- Mg2Sn2AsP3 [C2], (111) surface: an ML model of the study of adsorption in HSE06 (starting from r²SCAN's structures) adsorption energy E_ads of OH calculated with the HSE06 hybrid functional -0.55 eV
- (110) Mo5Te4 surface [I4/m]: ML-DFT (r2SCAN) r2SCAN-calculated oxygen adsorption energy ΔE_O 0.25 eV
- (103) HgPb2Sb2 surface [I4/mmm]: ML-BEEF-vdW, on RPBE's structures E_ads of OH (BEEF-vdW) 0.04 eV
- (110) Co2FeAl surface [Fm-3m]: an ML model of the study of adsorption in HSE06 (starting from r²SCAN's structures) adsorption energy E_ads of OH calculated with the HSE06 hybrid functional -0.63 eV
- (210) Ga4As3P surface [P-43m]: ML-BEEF-vdW, on RPBE's structures E_ads of OH (BEEF-vdW) -0.26 eV
- La5YTi2Sn3Au2 [P63/mcm], (10-10) surface: ML-RPBE DFT (RPBE) adsorption energy for S* -3.23 eV
- TiGe2 (titanium digermanide) [P6222], (0001) slab: an ML model of the study of adsorption in HSE06 (starting from r²SCAN's structures) chlorine adsorption energy calculated with the HSE06 hybrid functional -1.71 eV
- (010) GeHfO4 surface [Cmmm]: an ML model of the study of adsorption in HSE06 (starting from r²SCAN+rVV10's structures) adsorption energy E_ads of CO calculated with the HSE06 hybrid functional -0.47 eV
- Sc2PtSi3 [Fmmm], (101) surface: ML-BEEF-vdW, on RPBE's structures E_ads of CH3 (BEEF-vdW) 0.36 eV
- (110) Fe2CrRh surface [P4/mmm]: ML-DFT (r2SCAN) OH adsorption energy (r2SCAN) -1.21 eV
- (0001) Sc5Ga2C3 surface [R-3m]: an ML model of the study of adsorption in HSE06 (starting from r²SCAN's structures) chlorine adsorption energy calculated with the HSE06 hybrid functional -3.29 eV
- (104) RuGe2 surface [I4/mmm]: ML-DFT (r2SCAN) r2SCAN-calculated oxygen adsorption energy ΔE_O 0.30 eV
- (10-11) CrMnAlC surface [P-3m1]: ML-RPBE DFT (RPBE) adsorption energy for N* -0.66 eV
- (111) Ta(CN2)N surface [C2/m]: an ML model of the study of adsorption in HSE06 (starting from r²SCAN+rVV10's structures) sulfur adsorption energy calculated with the HSE06 hybrid functional 0.26 eV
- (001) Ru2FeN3 surface [I4/mmm]: ML-RPBE RPBE-calculated adsorption energy E_ads for OH 0.24 eV
- (10-11) La6CoZn2 surface [P-62m]: ML-RPBE RPBE-calculated adsorption energy E_ads for OH -2.04 eV
- (10-1) FePt3Cu surface [C2/c]: an ML model of the study of adsorption in HSE06 (starting from r²SCAN's structures) nitrogen adsorption energy calculated with the HSE06 hybrid functional 0.64 eV
- (10-10) CaPt5 surface [P6/mmm]: ML-DFT (r2SCAN) r2SCAN-calculated hydrogen adsorption energy ΔE_H -0.88 eV
- (001) ReFeNi2 surface [Pm]: an ML model of the study of adsorption in HSE06+D4 (starting from r²SCAN's structures) energy of adsorption of hydrogen from D4-corrected HSE06 -0.88 eV
- LaAlFe4P15 [P-1], (-112) surface: ML-RPBE DFT (RPBE) adsorption energy for H* -0.37 eV
- (001) TlV5S10 surface [Cm]: an ML model of the study of adsorption in HSE06+D4 (starting from r²SCAN's structures) HSE06-D4 adsorption energy of CO -0.40 eV
- (112) Al5Sb3Te3 surface [Pmm2]: an ML model of the study of adsorption in HSE06 (starting from r²SCAN+rVV10's structures) oxygen adsorption energy calculated with the HSE06 hybrid functional -0.75 eV
- Hf4Al2CN [P-3m1], (0001) surface: an ML model of the study of adsorption in HSE06+D4 (starting from r²SCAN's structures) energy of adsorption of hydrogen from D4-corrected HSE06 -1.72 eV
- (010) Ba2Ta2O7 surface [P-1]: an ML model of the study of adsorption in HSE06+D4 (starting from r²SCAN's structures) energy of adsorption of hydrogen from D4-corrected HSE06 1.44 eV